All values below are estimates from a machine-learned model of what the named method would give, not calculations or measurements. Some random noise has been added.

ML-predicted r2SCAN | one N atom in place of a host Si atom at the interface that SiGe3(001) forms with amorphous Tm0.7Al0.3O0.91N0.39 (remark: an idealized interface; a learned potential made the glass) | interfacial segregation energy | -2.0 eV
Estimated segregation energy (dopant energy at the best interface site minus that inside the semiconductor) for an extra Ti atom between lattice sites at an interface site in the amorphous HfTiO4/Si(001) stack (remark: an idealized interface; a learned potential made the glass) (ML-predicted r2SCAN): -1.7 eV.
Density functional theory with ML-predicted r2SCAN puts the segregation energy for the Al-on-Si substitution at the interface of SiGe(001) with an overlayer of Sc3Si5 (remark: an idealized interface) at -0.9 eV.
With ML-predicted r2SCAN, the bulk-to-interface transfer energy (dopant energy at the best interface site minus that in the semiconductor) for the RuO2/Si(110) interface with a single N interstitial (remark: an idealized interface) is -1.83 eV.
The ML-predicted r2SCAN value of the dopant segregation energy (positive if the dopant prefers the semiconductor interior to every interface site) for Al substituting for Si at the plane of contact between HfN (rock salt) and Si(001) (remark: an idealized interface) is -1.2 eV.
ML-predicted r2SCAN puts the interface segregation energy for the Be_Si substitutional defect at the Si(111) face beneath a layer of RhSn (remark: an idealized interface) at -1.72 eV.
With ML-predicted r2SCAN, the dopant segregation energy for the Ga-on-Ge substitution at the interface between Pt2Ga3 (relaxed from COD 7221119) and Ge(001) (remark: an idealized interface) is -0.5 eV.
The ML-predicted r2SCAN minimum segregation energy (interface minus semiconductor interior, at the most favourable site) for the Au_i defect at the Si(111) face beneath a layer of IrGe (MnP type) (remark: an idealized interface) is -2.2 eV.
For an interstitial Ag atom at the interface that Si(111) forms with TaN (rock salt) (remark: an idealized interface), the interface segregation energy (referenced to the dopant inside the semiconductor, negative if the best interface site attracts it) at the ML-predicted r2SCAN level of theory is -1.5 eV.
At the ML-predicted r2SCAN level, the segregation energy (best interface site versus semiconductor bulk, negative values favour pile-up) for the S interstitial at an interface site in the Er5Si3/Si(111) stack (remark: an idealized interface) is -7.5 eV.
The ML-predicted r2SCAN value of the segregation energy per dopant atom for an interstitial Mn atom placed at the W5Si3-on-Si(111) interface (remark: an idealized interface) is -2.9 eV.
With ML-predicted r2SCAN, the dopant segregation energy (best interface site relative to the semiconductor interior, negative if the interface is preferred) for interstitial Ag at the plane of contact between HfOs (relaxed from COD 1523505) and Si(110) (remark: an idealized interface) is -1.7 eV.
Question: For interstitial Pd at the buried interface of TaPd3 (relaxed from COD 1523443)-covered Ge(001) (remark: an idealized interface), what is the minimum segregation energy (interface minus semiconductor interior, at the most favourable site) in ML-predicted r2SCAN? Answer: -1.6 eV.
[ML-predicted r2SCAN] The dopant segregation energy for S at a site normally held by Ge placed at the amorphous AlLaO3-on-Ge(001) interface (remark: an idealized interface; a learned potential made the glass) is -1.56 eV.
For the interfacial segregation energy (energy at the preferred interface site, taking the semiconductor interior as zero) for an interstitial Sc atom at the interface of Bi on Ge(001) (remark: an idealized interface), the ML-predicted r2SCAN value is -0.95 eV.
Result for N on the Si sublattice at an interface site in the Hf (hcp)/Si(110) stack (remark: an idealized interface), ML-predicted r2SCAN level, dopant segregation energy (positive if the dopant prefers the semiconductor interior to every interface site): about -2.9 eV.
Our ML-predicted r2SCAN estimate of the segregation energy (energy change on moving the dopant from inside the semiconductor to its most stable interface site) for one S atom in an interstitial position at the junction of Ta5B6 and Si(110) (remark: an idealized interface) is about -1.60 eV.
In the case of the ScGe/Si(110) heterointerface hosting an interstitial Au atom (remark: an idealized interface), the segregation energy per atom (most stable interface position minus a position inside the semiconductor) from ML-predicted r2SCAN is -3.23 eV.
